Learned estimates of DFT results for possibly hypothetical materials (not first-principles results).

Task: estimate the ML-r2SCAN+rVV10 result for the strontium bismuth indium selenide Sr₂BiInSe₅ [P2₁].
Answer: conduction-band effective mass 0.37 m0

Q: What does ML-r2SCAN+rVV10 give for Zr₀.₃₈Hf₀.₃₂Ta₀.₃O₁.₅₆₄N₀.₃₉₁ glass (remark: a learned potential made the glass)?
A: The material density is 7.88 g/cm³.